Estimates for ideal, clean interfaces

Pbcn W2C(101) on P-3m1 MgCl2(0001); ML-r2SCAN+rVV10 (remark: this method failed a lab check: work of separation); work of separation per unit area 0.4 J/m^2
Cu$_{3}$Au(111) on MgB-ended MgB$_{2}$(10−14) (aluminium diboride structure); ML-r2SCAN+rVV10 (remark: this method has passed no lab check, and failed one on pairs that react); interface separation energy 2.5 J/m^2
TiB$_{2}$(0001) [P6/mmm] on a NbAs(001) [I4$_{1}$md] substrate; ML-r2SCAN+rVV10; work of separation per unit area 5.1 J/m^2
FePd(101) [P4/mmm] on a TaNi$_{2}$(112) [I4/mmm] substrate; ML-r2SCAN+rVV10; work of separation per unit area 4.1 J/m^2
Pt$_{3}$Ge(101) [I4/mcm] on a Ta(100) [Im-3m] substrate; ML-r2SCAN+rVV10; work of separation per unit area 4.9 J/m^2
YPO$_{4}$(110) [I4$_{1}$/amd] on a MgMoN$_{2}$(0001) [P6$_{3}$/mmc] substrate; ML-r2SCAN+rVV10; work of separation per unit area 1 J/m^2
CuGaO$_{2}$(01-12) [R-3m] on a Pb$_{2}$OClF(010) [Cmme] substrate; ML-r2SCAN+rVV10; work of separation per unit area 0.6 J/m^2
CoAl(110) on NaCl(110) (rock salt structure); ML-r2SCAN+rVV10 (remark: this method failed a lab check: a work of adhesion's change between two substrates); interface separation energy 0.5 J/m^2
I4/m Ti5Te4(110) on Fm-3m Th(111); ML-r2SCAN+rVV10; work of separation per unit area 1.7 J/m^2
P6222 NbSi2(0001) on R-3m CsICl2(01-12); ML-r2SCAN+rVV10 (remark: this method failed a lab check: work of separation); work of separation per unit area 1.1 J/m^2
Au(100) [Fm-3m] on a Cr$_{2}$AlC(10-10) [P6$_{3}$/mmc] substrate; ML-r2SCAN+rVV10; work of separation per unit area 2 J/m^2
Pt$_{2}$Si(112) [I4/mmm] on a CoAl$_{2}$O$_{4}$(110) [Fd-3m] substrate; ML-r2SCAN+rVV10 (remark: this method failed a lab check: work of separation); work of separation per unit area 1.5 J/m^2
PtGe(001) [Pnma] on a LuS(100) [Fm-3m] substrate; ML-r2SCAN+rVV10; work of separation per unit area 1.9 J/m^2
P6/mmm TaB2(10-11) on P42/mnm V8N(100); ML-r2SCAN+rVV10; work of separation per unit area 5.4 J/m^2
LiGa(100) [Fd-3m] on a TiO(20-1) [C2/m] substrate; ML-r2SCAN+rVV10; work of separation per unit area 1.6 J/m^2
TiGe$_{2}$(010) [Fddd] on a Ti$_{6}$O(0001) [P-31c] substrate; ML-r2SCAN+rVV10; work of separation per unit area 3.9 J/m^2
LiTl(110) [Pm-3m] on a Tc(10-11) [P6$_{3}$/mmc] substrate; ML-r2SCAN+rVV10; work of separation per unit area 2.6 J/m^2
V$_{3}$S(110) [I-42m] on a BaTiO$_{3}$(110) [P4mm] substrate; ML-r2SCAN+rVV10 (remark: this method failed a lab check: work of separation); work of separation per unit area 1.9 J/m^2
BaAg$_{5}$(10-10) [P6/mmm] on a PdSi(011) [Pnma] substrate; ML-r2SCAN+rVV10; work of separation per unit area 2.1 J/m^2
Nb$_{2}$Se(001) [C2/m] on a ThCl$_{4}$(101) [I4$_{1}$/amd] substrate; ML-r2SCAN+rVV10 (remark: this method failed a lab check: work of separation); work of separation per unit area 0.7 J/m^2
Fm-3m NbC(100) on I41/amd BaCu2O2(001); ML-r2SCAN+rVV10 (remark: this method failed a lab check: work of separation); work of separation per unit area 1.3 J/m^2
Ir$_{2}$P(110) [Fm-3m] on a MoN(10-10) [P6$_{3}$mc] substrate; ML-r2SCAN+rVV10; work of separation per unit area 3.4 J/m^2
PdSb$_{2}$(110) [Pa-3] on a TiO$_{2}$(110) [P4$_{2}$/mnm] substrate; ML-r2SCAN+rVV10 (remark: this method failed a lab check: work of separation); work of separation per unit area 0.6 J/m^2
Ga$_{2}$O$_{3}$(01-12) [R-3c] on a Sc$_{4}$C$_{3}$(100) [I-43d] substrate; ML-r2SCAN+rVV10; work of separation per unit area 2.8 J/m^2